Approximate values: calculated results with some random noise added.

For diffusion of the Mg_In-V_In complex in bixbyite In2O3 (charge state -4) (remark: The guest and the vacancy have formal charges of one sign, so they may repel, and be kept together only by the definition), the highest transition-state energy among solute hops expected from approximate DFT-r2SCAN is 1.95 eV.
Going by approximate DFT-r2SCAN, the highest transition-state energy among solute hops for Cu migration by the vacancy mechanism in Ag (Fm-3m, fcc, on Ag's site, paired with a vacancy of Ag) should be about 0.65 eV.
The predicted highest transition-state energy among solute hops for diffusion of the N_O-V_O complex in α-quartz SiO2 (charge state +1) (remark: r2SCAN's barrier changed by -0.33 eV from the smaller supercell to the larger, so it may not be converged in the cell's size; In r2SCAN a form with the empty site further from the guest, or the host further rearranged, lies up to 1.1 eV below the lowest compact form; The r2SCAN search in 72 sites also met a path whose top is at only about 3.4 eV), using approximate DFT-HSE06, is about 4.0 eV.
For diffusion of the Ta_Sn-V_Sn complex in rutile SnO2 (charge state -3), the highest transition-state energy among solute hops at the approximate DFT-HSE06 level of theory is about 3.37 eV.
